Estimates, from a fitted model

Working with Ti3Ge? Remember its ML-estimated elastic stiffness constant C11 is 217 GPa.

The ML-estimated elastic stiffness constant C11 of Li4RuO4 (I4/m) is 120 GPa at ambient temperature.